Predictions of a model fitted to DFT for known or invented materials.

[ML-HSE06] Na₂SeS in P-3m1: clamped-ion dielectric permittivity ε(∞) = 4.09